# Approximate values from a learned model for real and hypothetical materials

[ML-r2SCAN meta-GGA] Sr₂RuCl₆ (space group P2₁/c): estimated band gap = 1.9 eV